Machine-learning estimates, not calculations

cubic ScAl3(110) on cubic CdTe(110) was studied in ML-predicted r²SCAN+rVV10 (remark: this method failed a lab check: work of separation), where its work of separation equals 1.11 J m-2.
Within ML-predicted r²SCAN+rVV10, tetragonal TiGa3(001) on tetragonal Bi2O2Se(101) (remark: this method failed a lab check: work of separation) is found to have a work of separation of 1.64 J m-2.